These calculated values have been blurred a little, so none is exact

Within approximate HSE, substitutional Li on the Al site in alpha-Al$_2$O$_3$ (space group R-3c, rhombohedral) is found to have a double acceptor level (-1/-2) below E$_c$ of 6.57 eV.
A vacancy–Zr defect pair (Va$_{\mathrm{Hf}}$–Zr$_{\mathrm{Hf}}$) in monoclinic HfO$_2$ was studied in approximate HSE (remark: the host may rearrange around Zr_Hf–v_Hf(-1); Zr_Hf–v_Hf(-4) may not be converged), where its transition level (-1/-4) below E$_c$ equals 4.09 eV.
A Si–O defect pair (Si$_{\mathrm{Ga}}$–O$_{\mathrm{As}}$) in zinc-blende GaAs was studied in approximate HSE (remark: O_As–Si_Ga(-2) has rearranged away from the named sites), where its transition level (0/-2) below E$_c$ equals 0.41 eV.
A C–C defect pair (C$_{\mathrm{O}}$–C$_{\mathrm{O}}$) in monoclinic ZrO$_2$ (space group P2$_1$/c, monoclinic) was studied in approximate HSE (remark: C_O–C_O(+8) has rearranged away from the named sites; C_O–C_O(+8) may not be converged; C_O–C_O(+6) may not be converged; a level of C_O–C_O may be missing), where its transition level (+8/+6) below E$_c$ equals 4.16 eV.
Within approximate HSE, a S–O defect pair (S$_{\mathrm{C}}$–O$_{\mathrm{C}}$) in cubic C (space group Fd-3m, cubic) is found to have a double donor level (+2/+1) below E$_c$ of 3.8 eV.
Within approximate HSE, Au at a substitutional site in diamond cubic Si (remark: at or just beyond a band edge in HSE06) is found to have a double donor level (+2/+1) below E$_c$ of 1.61 eV.